Estimates, from a fitted model

# ML-estimated hardness [GPa]; ML-estimated shear modulus μ [GPa]; ML-estimated linear thermal expansivity [10⁻⁶ K⁻¹]
SmHS 4.4, 60, 12.1
Al4Zr3 7.1, 73, 10.6
Tl3SbSe3 0.58, 6.4, 22.4
NiP6 8, 57, 9.0
CoB2 (cobalt diboride) 16, 140, 8.8
Hf0.89Pb1.11O4 7.5, 68, 3.8
Zn(MnPb)6 2.0, 29, 20.4
YbMg2Sb1.6Bi0.4 3.2, 27, 14.2
NiPW 10, 100, 9.2
LiIn0.69Ga0.31Te2 1.5, 12, 10.2
HfNbTaTe 4.4, 55, 8.5
Mg2.98Mn0.02Sb0.49Bi1.5Te0.01 0.61, 14, 21.3
ordered Na0.25Li0.75I 0.29, 11, 55.2
ZrSi12 9, 66, 7.2
SrAg3.22Ge0.78 2.5, 25, 20.1
CoGe2 6.7, 68, 14.5
YbZn2Bi2 (space group P-3m1) 1.7, 19, 15.5
Pd0.96Pt0.02Bi1.02Ag0.03Se0.9118Fe0.0282S0.02 2.7, 27, 14.3
Cu2YC2 4.4, 61, 11.3
Bi2.92Pb0.02Se0.865Te1.01S0.32O0.865 1.1, 20, 16.5
Nb3Ga0.8B1.2 15, 130, 7.7
CeO6 3.0, 16, 21.3
CoFeTiGe 9, 100, 10.7
Ti1.36Cr1.64 5.2, 58, 8.6